According to ML-r2SCAN, trigonal Ba2RhC2 (space group P-3m1) has a bulk modulus of 56 GPa.
At the ML-HSE06 + SOC level, the AlxGa1−xP (x = 0.75)/AlxGa1−xP (x = 0.0625) heterojunction grown on Al0.0625Ga0.9375P(110) (remark: this method failed a lab check) shows a conduction band step from Al0.75Ga0.25P to Al0.0625Ga0.9375P of 0.4 eV.
At the ML-r2SCAN level, orthorhombic NbZnFe5CoPt2 (space group Imm2) shows a bulk modulus of 183 GPa.
At the ML-HSE06 level, amorphous SiAlOxNy (Si:Al = 90:10, O:N = 74:26) (remark: a learned potential made the glass) shows an estimated gap with tail states of 4.9 eV.
At the ML-r2SCAN+U level, orthorhombic LiCu2O2 (space group Pnma) shows an electron band mass of 4 mₑ.
According to ML-r2SCAN+rVV10 with HSE06 band edges, F incorporated on the Se sublattice (F_Se) in triclinic Rb3GePSe7 (space group P-1) (remark: further charges may be stable) has a trap level E_t − E_v (+1/0) of 1.2 eV.
At the ML-r2SCAN+rVV10 level, amorphous Ge0.6Ba0.4O1.6 (remark: a learned potential made the glass) shows a formation energy relative to the pure elements of -2.3 eV/atom.
At the ML-r2SCAN+rVV10 level, 1L-MoSi2N4/Cr(110) shows a W_ad (unrelaxed) of 1.0 J m-2.
At the ML-r2SCAN level, the orthorhombic UNiAs3Os (001) surface (space group C222_1) shows a vacuum work function of 4.5 eV.
According to ML-r2SCAN, monoclinic Ca2MgGa2 (space group C2/m) has a ħω_p of 3.4 eV.
According to ML-r2SCAN, a dilute Sc solute in body-centered cubic Mo has an enthalpy of dissolution of the solute from its elemental form of -0.1 eV.
According to ML-r2SCAN, TiTaFeCoAs2 (space group Pmn21) has a static relative permittivity of 31.